At the ML-DFT (r2SCAN) level, Fe6Ir13Ru12Rh8O3 in I4mm shows a bulk elastic modulus of 289 GPa.
According to ML-DFT (r2SCAN), Sr3HgMo2O9 in P4/mmm has a bulk elastic modulus of 109 GPa.
At the ML-DFT (r2SCAN) level, HfTi4N5 in I4/mmm shows a bulk elastic modulus of 290 GPa.
At the ML-DFT (r2SCAN) level, Zr30In5BZn18 in P-31m shows a bulk elastic modulus of 105 GPa.